Surrogate-model predictions

According to surrogate r2SCAN+rVV10, F-43m BeSe(111)A on R3m InSe(0001) has a work of separation of 0.26 J m-2.
At the surrogate r2SCAN+rVV10 level, I4/mmm Ba2PbO4(112) on P-421m AgYTe2(100) shows a work of separation of 1.49 J m-2.